Formula & Symmetry & Method & Elastic constant (C44) [GPa] \\
\hline
BeCl2 & I-42d & ML-r²SCAN+rVV10 and r²SCAN & 15 \\
BaPtCr3 & I4mm & ML-r2SCAN & 33 \\
SrMoSi3 & I4mm, no. 107 & ML-r2SCAN & 62 \\
HfBe2Al & Cmcm & ML-r2SCAN & 118 \\
indium monosulfide (InS) & C2/m, no. 12 & ML-r²SCAN+rVV10 and r²SCAN & 21 \\
HfTi5 & F-43m, no. 216 & ML-r2SCAN & 47 \\
C4H4ClN2NaO3 & C2/c, no. 15 & ML-r²SCAN+rVV10 & 11 \\
SrAu2SiSe3S & P1, no. 1 & ML-r²SCAN+rVV10 & 9 \\
Sr2RhAl4Ge2 & I4/mmm & ML-r2SCAN & 43 \\
YMn5Cu7Mo & P-31m, no. 162 & ML-r2SCAN & 45 \\
Mo6B5 & C2/m, no. 12 & ML-r2SCAN & 212 \\
Ti6Co2Ni7Mo5 & Immm, no. 71 & ML-r2SCAN & 83 \\
Sr2Pt3Mg & P63/mmc, no. 194 & ML-r2SCAN & 26 \\
Ta6Mo5Au & Pmmm & ML-r2SCAN & 84 \\
Sc21Nb2Zn7N10 & Cmcm, no. 63 & ML-r2SCAN & 74 \\
O12H11N3 & P21, no. 4 & ML-r²SCAN+rVV10 & 9 \\